| compound | functional | remark | E_form [eV per atom] |
|---|---|---|---|
| amorphous Al46Ge29Ta25 oxynitride with 31% N | ML-r2SCAN meta-GGA | a learned potential made the glass | -2.18 |